Surrogate-model predictions

monoclinic HfO2, P on O's site next to Ti on Hf's site | estimated HSE06 (remark: shallow levels aren't counted) | ε(+7/+5) above the valence band maximum 1.13 eV
4H-SiC (P63mc), B_C substitution paired with substitutional gallium on the carbon sublattice | estimated HSE06 (remark: shallow levels aren't counted) | transition level above valence band (0/-1) 1.4 eV
Hf0.5Zr0.5O2 in hafnia's polar orthorhombic form, with Hf and Zr in alternate (001) planes, Zr vacancy beside an Al_Zr substitution | ML-estimated HSE06 (remark: shallow levels aren't counted) | ε(-1/-3) referenced to the valence band edge 1.84 eV
α-Al2O3, complex of Ge at an Al site and substitutional Li on the Al sublattice | estimated HSE06 (remark: shallow levels aren't counted) | (+1/0) level measured from the valence band maximum 0.85 eV